ML-HSEsol predicts that C$_{5}$H$_{9}$O$_{4}$PS (No. 2) (remark: without LO-TO splitting) has a maximum zone-center phonon frequency (no LO-TO splitting) of 3379 1/cm.
ML-r²SCAN gives SrGeTe$_{2}$ (No. 166) (remark: without LO-TO splitting) a maximum zone-center phonon frequency (no LO-TO splitting) of 155 1/cm.
ML-r²SCAN gives CuPdCr$_{4}$Se$_{4}$S$_{4}$ (No. 216) (remark: without LO-TO splitting) a maximum zone-center phonon frequency (no LO-TO splitting) of 344 1/cm.
ML-r²SCAN gives Ge2W3Se3S5 (Cmcm) (remark: without LO-TO splitting) a maximum zone-center phonon frequency (no LO-TO splitting) of 421 1/cm.
ML-r2SCAN+rVV10 predicts that Ga$_{2}$Si$_{2}$O$_{7}$ (No. 15) (remark: without LO-TO splitting) has a maximum zone-center phonon frequency (no LO-TO splitting) of 1125 1/cm.
ML-r2SCAN+rVV10 predicts that GaAsSe2O2 (P1) (remark: without LO-TO splitting) has a maximum zone-center phonon frequency (no LO-TO splitting) of 750 1/cm.
ML-r2SCAN+rVV10 gives Li$_{2}$ZnSiSe$_{4}$ (No. 82) (remark: without LO-TO splitting) a maximum zone-center phonon frequency (no LO-TO splitting) of 434 1/cm.
ML-r2SCAN+rVV10 predicts that CsRbVS$_{3}$ (No. 12) (remark: without LO-TO splitting) has a maximum zone-center phonon frequency (no LO-TO splitting) of 515 1/cm.